ML-r2SCAN+rVV10 predicts that amorphous GeSbS (atomic ratio Ge:Sb:S = 55:15:30) (remark: a learned potential made the glass) has an E_form of -0.01 eV/atom.

ML-r2SCAN+rVV10 predicts that amorphous Si61Zr31Nb8 oxide (remark: a learned potential made the glass) has an E_form of -3.14 eV/atom.

ML-r2SCAN+rVV10 gives amorphous S18Zr26Si15Te41 (remark: a learned potential made the glass) an E_form of -0.60 eV/atom.

ML-r2SCAN+rVV10 gives amorphous Nb82Bi18 oxide (remark: a learned potential made the glass) an E_form of -2.65 eV/atom.

ML-r²SCAN gives amorphous CoZrW (atomic ratio Co:Zr:W = 85:8:7) (remark: a learned potential made the glass) an E_form of 0.10 eV/atom.

ML-r²SCAN predicts that amorphous NiFeMoY (atomic ratio Ni:Fe:Mo:Y = 43:33:16:8) (remark: a learned potential made the glass) has an E_form of 0.08 eV/atom.

ML-r2SCAN+rVV10 predicts that amorphous La29.2Al10.8O60 (remark: a learned potential made the glass) has an E_form of -3.59 eV/atom.

ML-r²SCAN predicts that amorphous Co71Zr23Cr6 (remark: a learned potential made the glass) has an E_form of 0.01 eV/atom.